{"compound": "Gd/F-terminated diamond (111)", "method": "ML-r2SCAN meta-GGA", "specific interface energy γi [J m⁻²]": -6.4}
{"compound": "HfMo₂/GaP (110)", "method": "ML-r2SCAN meta-GGA", "specific interface energy γi [J m⁻²]": 0.3}